At the ML-r2SCAN+rVV10 level, K3Si3Sb2 (space group R-3m) shows a shear modulus of 12.4 GPa. At the ML-r2SCAN+rVV10 level, Al(111) on ZrO2(−111) (baddeleyite structure) (remark: this method failed a lab check) shows a work of separation of 1.10 J/m².